Rough figures, taken from calculations and perturbed at random

crystal, space group, case, theory, remark, result
zinc-blende cadmium telluride, "F-43m, No. 216", "interstitial bromine diffusion, charge state +1", approximate r²SCAN, -, ΔE_m for 3D migration 1.05 eV
alpha-gallium nitride, -, native gallium interstitial next to scandium replacing gallium, approximate HSE06, Sc_Ga–Ga_i(+1) has rearranged away from the named sites, "pairing energy (Sc_Ga^0 + Ga_i^+ -> (Sc_Ga-Ga_i)^+, isolated defects minus complex) -0.35 eV"